Machine-learning estimates, not calculations

Crystal  Method  Remark  Work of separation [J/m²]
TaRu(101)/NiO(100)  ML-estimated r²SCAN+rVV10  this method failed a lab check: work of separation  2.4
BaAg5(0001)/Zr2InN(0001)  ML-estimated r²SCAN+rVV10  -  3
Hf5Ge3(0001)/Co2MnSi(111)  ML-estimated r²SCAN+rVV10  -  4.3
MnP-structured PtSi(210)/Pt(001) interface  ML-estimated r²SCAN+rVV10  this method has passed no lab check, and failed one on pairs that react  3.7